Surrogate-model predictions

A nearest-neighbor pair of Sc at a Si site and Ba at a Si site in α-quartz SiO2 was studied in ML-predicted HSE06 (remark: shallow levels aren't counted), where its transition level above valence band (0/-1) equals 2.13 eV.
One F atom in place of a host O atom with Cr at an interstitial site as its nearest neighbour in monoclinic HfO2 (P21/c) was studied in estimated HSE06 (remark: shallow levels aren't counted), where its +2/+1 charge-state transition energy above the VBM equals 3.45 eV.
A complex of the vanadium interstitial and a Be substitutional in silicon-I was studied in estimated HSE (remark: shallow levels aren't counted), where its trap level E_t − E_v (+1/0) equals 0.15 eV.
Within ML-estimated HSE06, substitutional In on the Ga site directly beside interstitial Cr in hexagonal GaN (remark: shallow levels aren't counted) is found to have a transition level for +3/+2 relative to the VBM of 0.57 eV.